Machine-learning estimates, not calculations

Calculations on a cubic LaNi2(110)/Ruddlesden-Popper Ba2ZrS4(001) stack with estimated r2SCAN+rVV10 (remark: this method failed a lab check: work of separation) yield a work of separation per unit area of 1.21 J m⁻². With estimated r2SCAN+rVV10, we obtain for a tetragonal Ni3P(110)/cubic BaS(100) stack (remark: this method failed a lab check: work of separation) a work of separation per unit area of 0.94 J m⁻². With estimated r2SCAN+rVV10, we obtain for Al(001) on VSi-ended V3Si(001) (A15 structure) (remark: this method has passed no lab check, and failed one on pairs that react) an interface separation energy of 3.19 J m⁻². With estimated r2SCAN+rVV10, we obtain for a fluorite-type NiSi2(110)/orthorhombic HfSi(001) stack a work of separation per unit area of 2.21 J m⁻². With estimated r2SCAN+rVV10, we obtain for Fm-3m Pb(100) on P4/nmm CaHCl(001) (remark: this method failed a lab check: work of separation) a work of separation per unit area of 0.22 J m⁻². With estimated r2SCAN+rVV10, we obtain for a Cu(111)/AlN(11−20) stack (remark: this method failed its lab check) an interface separation energy of 1.8 J m⁻². With estimated r2SCAN+rVV10, we obtain for a hexagonal MoN(10-10)/orthorhombic AlInN2(100) [wurtzite (11-20)] stack (remark: this method failed a lab check: work of separation) a work of separation per unit area of 2.81 J m⁻². With estimated r2SCAN+rVV10, we obtain for a cubic TiRu(100)/rhombohedral Ti5Al2C3(0001) stack a work of separation per unit area of 4.98 J m⁻². With estimated r2SCAN+rVV10, we obtain for I4/mcm Ir3Si(110) on I4/mcm Hf2Ge(101) a work of separation per unit area of 5.53 J m⁻². With estimated r2SCAN+rVV10, we obtain for an Al(111)/BeO(11−20) stack (remark: this method failed a lab check: a work of adhesion's change between two substrates) an interface separation energy of 0.45 J m⁻². Calculations on a tetragonal CuMnAs(100)/rhombohedral CrBr3(0001) stack with estimated r2SCAN+rVV10 (remark: this method failed a lab check: work of separation) yield a work of separation per unit area of 0.48 J m⁻². With estimated r2SCAN+rVV10, we obtain for Fm-3m Al(111) on P-31m Ta2N(0001) a work of separation per unit area of 4.31 J m⁻². Calculations on a rhombohedral Al4C3(0001)/trigonal GaAsO4(0001) stack with estimated r2SCAN+rVV10 yield a work of separation per unit area of 1.25 J m⁻². Calculations on an orthorhombic Ta5B6(010)/rhombohedral As(0001) stack with estimated r2SCAN+rVV10 yield a work of separation per unit area of 1.39 J m⁻². With estimated r2SCAN+rVV10, we obtain for a Sb(0001)/MgB-terminated MgB2(10−14) stack (remark: this method has passed no lab check, and failed one on pairs that react) an interface separation energy of 0.91 J m⁻². Calculations on P21/c Pt5Se4(001) on I41/amd MoB(001) with estimated r2SCAN+rVV10 yield a work of separation per unit area of 2.03 J m⁻².